# Output of a DFT surrogate for real and hypothetical materials (not simulated directly)

Formula & Space group & Functional & Result \\
\hline
TlIn2I3 & P-3m1 & ML-r2SCAN+rVV10 shifted to the HSE06 gap & refractive index at 589 nm 3.00 \\
Zr2RuGa & P6_3/mmc & ML-DFT (r2SCAN) & reflectance (450 nm) 51.1 % \\
Ir2O(SO4)2 & P4_12_12 & ML-DFT (r2SCAN) & largest thickness coupling k2 0.06 % \\
BaRu5Ga4 & P4/mmm & ML-DFT (r2SCAN) & elastic constant (C13) 90 GPa \\
C9H14AgNb3O5 & P-1 & ML-r2SCAN + SOC & conduction spin splitting 0.0 meV \\
Mg2Rh3Al5 & C2/c & ML-DFT (r2SCAN) & interband ε2 (2 eV) 16.2 \\
Ca2SnAs2Se6 & P-3 & ML-hybrid DFT (HSE06) & predicted band gap with spin-orbit coupling 1.18 eV \\
C10H5ClF2N2OS & P-1 & ML-r2SCAN + SOC & valence spin splitting 0.00 meV \\